Estimated by a model fitted to DFT

compound	method	remark	result
PrPt2(100) on top of YRh2(100)	surrogate r²SCAN+rVV10	-	interface separation energy 4.4 J/m²
Sm2O2Se(01-11) on top of AlAs(110)	surrogate r²SCAN+rVV10	-	interface separation energy 0.9 J/m²
NiB(111) on top of WC(10-11)	surrogate r²SCAN+rVV10	-	interface separation energy 4.4 J/m²
Fm-3m AcH2(110) on F-43m GaSb(100)	surrogate r²SCAN+rVV10	this method failed a lab check: work of separation	interface separation energy 1.5 J/m²
P-3m1 Ti2O(10-10) on I-42d SiO2(100)	surrogate r²SCAN+rVV10	this method failed a lab check: work of separation	interface separation energy 3.2 J/m²
GaP(111)B on top of MgAl2Se4(0001)	surrogate r²SCAN+rVV10	-	interface separation energy 0.3 J/m²
Fe2B(101) on top of Ti6O(10-10)	surrogate r²SCAN+rVV10	-	interface separation energy 4.5 J/m²
P-6m2 NbN(10-10) on R-3m KNdTe2(10-11)	surrogate r²SCAN+rVV10	this method failed a lab check: work of separation	interface separation energy 0.5 J/m²
P-4m2 AlInP2(001) [zincblende (100)] on P-4m2 AlGaAs2(001) [zincblende (100)]	surrogate r²SCAN+rVV10	-	interface separation energy 1.3 J/m²
ThP(100) on top of BaMoO4(001)	surrogate r²SCAN+rVV10	this method failed a lab check: work of separation	interface separation energy 1.3 J/m²
TiSi2(010) (Fddd) on top of Ti3AlN(110)	surrogate r²SCAN+rVV10	-	interface separation energy 4.2 J/m²
VIr3(100) on top of CsS(010)	surrogate r²SCAN+rVV10	this method failed a lab check: work of separation	interface separation energy 1.7 J/m²
TaIr3(100) on top of PbI2(0001)	surrogate r²SCAN+rVV10	this method failed a lab check: work of separation	interface separation energy 1.2 J/m²
Ag3Sn(100) on top of YRh2(111)	surrogate r²SCAN+rVV10	-	interface separation energy 2.6 J/m²
In(110) on top of Sr2Si(010)	surrogate r²SCAN+rVV10	this method failed a lab check: work of separation	interface separation energy 1.3 J/m²
NdTe(100) on top of LiCl(100)	surrogate r²SCAN+rVV10	this method failed a lab check: work of separation	interface separation energy 0.3 J/m²
PtS(001) on top of SrO(100)	surrogate r²SCAN+rVV10	-	interface separation energy 0.5 J/m²
CrSb(10-10) on top of V3B2(100)	surrogate r²SCAN+rVV10	-	interface separation energy 3.7 J/m²
NaMgF3(001) on top of Sr2Nb2O7(010)	surrogate r²SCAN+rVV10	-	interface separation energy 0.9 J/m²
Ni(111) on top of SrGeTeO6(11-22)	surrogate r²SCAN+rVV10	this method failed a lab check: work of separation	interface separation energy 1.8 J/m²
Pt(001) on a MgB2(10−11) (aluminium diboride type) substrate	surrogate r²SCAN+rVV10	this method has passed no lab check, and failed one on pairs that react	work of interfacial separation per unit area 4.2 J/m²
C2/m Ni3Sn4(100) on Fm-3m CsF(100)	surrogate r²SCAN+rVV10	this method failed a lab check: work of separation	interface separation energy 0.7 J/m²
MgAu(111) on top of Co2MnAl(110)	surrogate r²SCAN+rVV10	-	interface separation energy 2.5 J/m²
Bi2O2Se(101) on top of Li2O(111)	surrogate r²SCAN+rVV10	-	interface separation energy 0.6 J/m²
Lu(0001) on top of CuAl2(101)	surrogate r²SCAN+rVV10	-	interface separation energy 3.1 J/m²
CoGa(110) on top of ErMg(100)	surrogate r²SCAN+rVV10	-	interface separation energy 3.1 J/m²
monoclinic MoO2(10-1) on top of BaAg2(011)	surrogate r²SCAN+rVV10	-	interface separation energy 1.4 J/m²
Pm-3m TbHg(110) on Fm-3m Be2C(111)	surrogate r²SCAN+rVV10	this method failed a lab check: work of separation	interface separation energy 1.4 J/m²
NbC(100) on top of Nb2GaC(0001)	surrogate r²SCAN+rVV10	-	interface separation energy 4.1 J/m²
Ti(0001) on a ZrO2(001) (baddeleyite structure) substrate	surrogate r²SCAN+rVV10	this method failed a lab check: a work of adhesion's change between two substrates	work of interfacial separation per unit area 3.1 J/m²
rhombohedral Ga2O3(0001) on top of ZnPdF6(0001)	surrogate r²SCAN+rVV10	-	interface separation energy 1.8 J/m²
FeRh(100) on top of TlF(001)	surrogate r²SCAN+rVV10	this method failed a lab check: work of separation	interface separation energy 1.3 J/m²